Values estimated by a neural network for known or invented materials (not calculations)

monoclinic Ba$_{2}$PaP$_{3}$(10$\bar{1}$) surface [C2/m] by ML-r²SCAN → surface energy γ 0.51 J/m^2